In place of calculations or measurements, all entries below give a machine-learned model's estimate of what the named method would yield. Some random noise has been added.

Next is the vacancy-centred Sb2V cluster in silicon after capturing one O atom in an interstitial position, where ML-HSE06 puts the sequential binding energy (energy with which the preformed neutral cluster holds one further neutral interstitial) at about 2.9 eV.
[ML-HSE06] The pairing energy (isolated neutral defects minus neutral pair, positive if bound) for As substituting for Si immediately neighbouring substitutional Re on the Ge site in SiGe, ordered as zinc blende (the real alloy is random) is about 1.5 eV.
The ML-HSE06 defect-defect binding energy for the Cu_i defect and a single vacancy in adjacent positions in the Ge lattice (remark: all defects neutral) is about 3.2 eV.
In the ML-HSE06 description of the Pt_i defect paired with one Sb atom in place of a host Ge atom at nearest-neighbour distance in SiGe, ordered as zinc blende (the real alloy is random), the pair binding energy (neutral charge states, negative if unbound) is 0.49 eV.
